Values estimated by a neural network for known or invented materials (not first-principles results):

ML-r2SCAN+rVV10 predicts that amorphous 42.9Al2O3·38.6GeO2·18.6HfO2 (remark: a learned potential made the glass) has a formation energy of -2.84 eV/atom.

an ML model of a dielectric-dependent hybrid + spin-orbit coupling gives SrZr0.25Sn0.75O3/LaGa0.25Sc0.75O3 grown on Ba0.5Pb0.5Zr0.5Sn0.5O3(001) (remark: this method failed a lab check) a VBO (first layer relative to the second layer) of -0.58 eV.

ML-HSE predicts that a Mg atom occupying a Cu lattice site in P-phase Cu2MoS4 (remark: further charges may be stable) has an ε(+/0) − Ev of 0.93 eV.

ML-r²SCAN predicts that a (012)-oriented surface of orthorhombic Sn2BiSbPt12 (I212121) has a vacuum work function of 4.84 eV.

ML-r²SCAN predicts that orthorhombic Mg-Ru-Co compound MgRuCo4 (Pmma) has a K0 of 160 GPa.

ML-r²SCAN predicts that osmium in molybdenum at 900 K has a grain boundary segregation free energy of -0.85 eV.

ML-r2SCAN+rVV10 predicts that a (20-1)-oriented surface of monoclinic Sr2AgSb2 (strontium silver antimonide) (C2/m) has a surface energy σ of 0.57 J/m^2.

ML-r2SCAN+rVV10 predicts that orthorhombic Ca-Al-Sn compound Ca3AlSn2 (Pnma) has a shear modulus μ of 26.5 GPa.

ML-r2SCAN+rVV10 predicts that Co(0001) on top of rock salt-type NbN(001) (remark: this method failed a lab check) has a W_sep of 2.80 J/m^2.

ML-r2SCAN with HSE06 band edges gives the Bi/c-BN(001) contact (remark: this method failed a lab check) a Schottky barrier height for electrons of 3.09 eV.

ML-r²SCAN gives cubic Ni2P3Pd2 (I-43d) (remark: without LO-TO splitting) a highest-frequency Γ mode without LO–TO splitting of 416 cm⁻¹.

ML-r2SCAN with HSE06 band edges predicts that a N atom occupying a S lattice site in orthorhombic ZnGa2P2S (Cmc21) (remark: further charges may be stable) has an ε(0/-) − Ev of 0.06 eV.

ML-r2SCAN with HSE06 band edges predicts that Tb on Lu's site in Lu2Sn2O7 (Fd-3m) (remark: further charges may be stable; 4f levels left out) has an ε(0/-) − Ev of 4.61 eV.

ML-r²SCAN predicts that Na4V8In3BiS15 (P64) has a shear modulus μ of 26.1 GPa.

ML-r2SCAN+rVV10 gives monoclinic Au4Sb2Te3 (C2/m) a K0 of 60 GPa.

ML-r2SCAN+rVV10 gives amorphous Nb11Sb55Te26S8 (remark: a learned potential made the glass) a mass density of 5.83 g/cc.

ML-r²SCAN predicts that the (001) surface of MnCo2ZnN (P-4m2) has a F adsorption energy (r2SCAN) of -0.97 eV.

an ML model of the study of a defect (r2SCAN, against HSE06's band edges) gives a Li interstitial defect in monoclinic Ti3SnO8 (titanium tin oxide) (P2) (remark: further charges may be stable) a defect formation energy E_f (EF at midgap, most favorable chemical potentials) of -0.68 eV.

ML-HSE06 + spin-orbit coupling gives Cd0.25Mg0.75Se/ZnTe on InP(001) (remark: this method failed a lab check) a VBO (first layer relative to the second layer) of -1.61 eV.

an ML model of a dielectric-dependent hybrid + spin-orbit coupling gives β-Ga2O3/β-AlGaO3 grown on β-Al0.75In0.5Ga0.75O3(001) (remark: this method failed a lab check) a VBO (first layer relative to the second layer) of 0.11 eV.

ML-r²SCAN gives tetragonal Zr4NbRh4P4 (zirconium niobium rhodium phosphide) (I4mm) a predicted band gap of 0.00 eV.

an ML model of the study of adsorption in HSE06 (starting from r2SCAN's structures) gives the (001) surface of SmSiO3 (C2/m) a HSE06 adsorption energy of H of 0.15 eV.

ML-r²SCAN gives a (001)-oriented surface of monoclinic Ca3Ce2IrSeO11 (C2/c) a surface energy σ of 0.87 J/m^2.

ML-r²SCAN gives an isolated Sb solute atom in hexagonal Ti (P63/mmc) a solution energy relative to the elemental solute of -1.33 eV.

ML-r²SCAN predicts that a (102)-oriented surface of orthorhombic MoFeSi2 (molybdenum iron silicide) (Pnma) has a vacuum work function of 4.56 eV.

ML-r2SCAN+rVV10 with HSE06 band edges predicts that interstitial H in BaYCuTe3 (Cmcm) (remark: further charges may be stable) has an ε(+/0) − Ev of 0.59 eV.

ML-r2SCAN+rVV10 predicts that triclinic C24H28N4O4 (P-1) has a conduction-band effective mass of 4.3 m0.

ML-r2SCAN+rVV10 gives Y6Se2O3 (P-31m) a K0 of 98 GPa.

ML-r2SCAN+rVV10 with HSE06 band edges predicts that a fcc Pd(100)/tetragonal AlInAs2(112) [zincblende (110)] stack (remark: this method failed a lab check) has a Schottky barrier height for electrons of 0.62 eV.

ML-r²SCAN predicts that MgNi5P (P321) has a K0 of 174 GPa.

ML-r²SCAN predicts that monoclinic GaZr3N5 (gallium zirconium nitride) (Cm) has a K0 of 187 GPa.

ML-HSE predicts that a (11-22)-oriented surface of trigonal BaTiTeO6 (P312) (from the bulk band edges) has an ionization potential of 8.05 eV.